# Machine-learning estimates for materials that may not exist (not simulated directly)

Compound & Theory & Remark & Ideal work of separation [J/m2] \\
\hline
F-43m ZnTe(110) on P63/mmc Ru(0001) & ML-r²SCAN+rVV10 & this method failed a lab check & 2.06 \\